Estimated by a model fitted to DFT

When a pair made of a lithium-on-hafnium substitution and a scandium-on-hafnium substitution (Li_Hf–Sc_Hf) in polar orthorhombic hafnium(IV) oxide in Pca2_1 is calculated with estimated HSE06 (remark: shallow levels aren't counted), the transition level above valence band (-2/-4) is 1.99 eV.